A fitted model's guesses for real and hypothetical materials.

(001) monoclinic Sn₃InSb surface in No. 8 by ML-r2SCAN+rVV10 -> surface energy γ 0.62 J/m^2